Estimated by a model fitted to DFT

formula & symmetry & system & method & remark & result \\
\hline
β-Si3N4 & - & nearest-neighbor pair of an extra, interstitial H atom and Na substituting for Si & estimated HSE06 & - & binding energy (positive if they attract) (Na_Si(0) + H_i(+1) → Na_Si–H_i(+1)) 1.37 eV \\
zinc-blende GaAs & F-43m & As vacancy next to a Na atom at an interstitial site & ML-predicted HSE06 & shallow levels aren't counted & E_C − ε(+2/0) 0.84 eV \\
alpha-SnO & P4/nmm & K substituting for Sn and one Re atom in place of a host Sn atom on neighbouring sites & ML-predicted HSE06 & shallow levels aren't counted & +2/+1 ionization level above the VBM 0.37 eV \\
zinc-blende BAs & - & Ca on B's site next to Zr on B's site & estimated HSE06 & shallow levels aren't counted & distance of the +1/0 level below the conduction band 1.51 eV \\
Si & - & N_Si–V_Si pair [+1], diamond-cubic & estimated r2SCAN & - & long-range migration barrier 2.78 eV \\
α-quartz SiO2 & P3221 & Cr atom at an interstitial site next to interstitial O & ML-estimated HSE06 & - & charge-neutral pair binding energy 4.2 eV \\
zinc-blende AlAs & - & Cl at an interstitial site next to substitutional Ag on the Al site & estimated HSE06 & - & binding energy of the pair in charge state +1 0.56 eV \\
In0.5Ga0.5As, with In and Ga in alternate (001) planes (the real alloy is mostly random) & - & substitutional Ge on the Ga site and a vacant Ga site side by side & ML-HSE06 & - & pair binding energy for a Fermi level at the valence band's top 0.36 eV \\
beta-Ga2O3 & C2/m & complex of the V_Ga defect and the Co interstitial at nearest-neighbour separation & surrogate HSE06 & shallow levels aren't counted & ε(+1/0) − E_V 1.02 eV \\
β-SiC & - & nearest-neighbour pair of the Ti-on-C substitution and In substituting for C & ML-HSE06 & - & stabilization energy of the pair in In_C(0) + Ti_C(0) → In_C–Ti_C(0) 0.66 eV \\
ZnS & - & +4 state of the Ta interstitial, zinc-blende & ML-estimated HSE06 & - & energy barrier for diffusion (excluding formation) 1.62 eV \\
bixbyite In2O3 & - & C_In-Fe_In complex & ML-HSE06 & - & pair binding energy for a Fermi level at the conduction band's bottom 0.7 eV \\
polar orthorhombic HfO2 & Pca21 & one Fe atom in place of a host Hf atom adjacent to Ti substituting for Hf & surrogate HSE06 & - & binding energy (positive if they attract) (Fe_Hf(+1) + Ti_Hf(0) → Fe_Hf–Ti_Hf(+1)) 0.11 eV \\
rhombohedral LaAlO3 & R-3c & S occupying one O site and an interstitial H atom side by side & ML-HSE06 & - & binding energy, neutral complex from neutral partners 0.37 eV \\
rutile GeO2 & - & N atom at an interstitial site [+3] & surrogate HSE06 & - & migration enthalpy 1.15 eV \\
YOF & R-3m & Be migration by the vacancy mechanism, rhombohedral, on Y's site, paired with a vacancy of Y, charge -4 & ML-estimated r2SCAN & - & migration barrier 2.52 eV \\
2H-AlN & - & substitutional iron on the aluminum sublattice paired with a Mg_Al substitution & surrogate HSE06 & shallow levels aren't counted & transition level below conduction band (-1/-2) 1.62 eV \\
monoclinic ZrO2 & P21/c & Cu_i interstitial paired with interstitial F & ML-predicted HSE06 & shallow levels aren't counted & thermodynamic +2/+1 level above the valence band 1.03 eV \\
Al2O3 & R-3c & +4 state of Mo on interstitial sites, corundum & ML-predicted HSE06 & - & rate-limiting migration barrier 3.74 eV \\
HfZrO4 & Pc & one Mg atom in place of a host Zr atom and the Zn-on-Zr substitution on neighbouring sites, an ordered alloy & surrogate HSE06 & - & energy gain upon Mg_Zr(+1) + Zn_Zr(0) → Mg_Zr–Zn_Zr(+1) 1.24 eV \\
C & Fd-3m & Pt migration by the interstitial mechanism, diamond-cubic, charge +1 & ML-predicted r2SCAN & - & migration enthalpy 3.83 eV \\
cubic Sc2O3 & Ia-3 & interstitial Be next to interstitial Co & ML-predicted HSE06 & - & binding energy (positive if they attract) (Be_i(+2) + Co_i(0) → Be_i–Co_i(+2)) 0.33 eV \\
wurtzite GaN & - & H interstitial beside a Hf atom occupying a Ga site & ML-HSE06 & - & pair binding energy for a Fermi level at the valence band's top -0.27 eV \\
ceria (CeO2) & - & manganese atom at an interstitial site beside titanium substituting for cerium & ML-estimated HSE06 & - & binding energy for Ti_Ce(0) + Mn_i(0) → Ti_Ce–Mn_i(0) 1.25 eV \\